Predictions of a model fitted to DFT for materials that may not exist

a-In₂O₃-GeO₂-Ga₂O₃ (molar ratio 57.7:37.4:4.9) by ML-DFT-r2SCAN (remark: a learned potential made the glass) -> static relative permittivity ε_r 14.2
cubic zinc chromite (100)/hexagonal tungsten diselenide (0001) stack by ML-r²SCAN+rVV10 with HSE06 band edges -> valence band offset E_v(ZnCr₂O₄) − E_v(WSe₂) -2.40 eV
FeCo3Pt in P-6m2 by ML-DFT-r2SCAN -> bulk resistivity at room temperature 5.8 μΩ-cm
ZnCu₅Se₄ in P-4, #81 by ML-r²SCAN+rVV10 -> shear modulus of elasticity 23.6 GPa
cubic carbon(110)/tetragonal indium(110) by ML-r²SCAN+rVV10 (remark: this method failed a lab check) -> work of separation W_sep 2.61 J/m^2
IrHf electrode on amorphous hafnium silicate by ML-DFT-r2SCAN (remark: a learned potential made the glass) -> rigid work of separation 2.50 J/m^2
Ca₂BaP₂ in P-3m1, #164 by ML-r²SCAN+rVV10 -> shear modulus of elasticity 24.9 GPa
amorphous Ta35Al29La26Si10 oxide by ML-DFT-r2SCAN (remark: a learned potential made the glass) -> formation energy -3.25 eV/atom
Al₂NiV in P4/mmm, #123 by ML-DFT-r2SCAN -> predicted band gap E_g 0.00 eV
monolayer platinum ditelluride/nickel ditelluride interface by ML-r²SCAN+rVV10 -> unrelaxed W_sep 0.40 J/m^2
Ir₃Mg₂₂HfBa(114) surface in I4/mmm, #139 by ML-DFT-r2SCAN -> work function Φ 3.44 eV
monolayer WSSe (Se side down) on Mg(10-10) by ML-r²SCAN+rVV10 -> unrelaxed W_sep 0.43 J/m^2
ScAsS3 in Pnma, Al on Sc's site, in the growth that favours it most by ML-r²SCAN+rVV10 with HSE06 band edges (remark: further charges may be stable) -> formation energy ΔE_f with the Fermi level at the center of the bandgap 0.29 eV
Ga₂Cs₂O₄(10-1) surface in P2₁/c, #14 by ML-r²SCAN+rVV10 -> γ_surf 0.54 J/m^2
FeAuO₂ in R-3m, #166 by ML-DFT-r2SCAN -> shear modulus of elasticity 52 GPa
R-3m Bi(01-12) on P-1 HfZrO4(001) [baddeleyite (001)] by ML-r²SCAN+rVV10 with HSE06 band edges (remark: this method failed a lab check) -> E_c − E_F at the interface 1.58 eV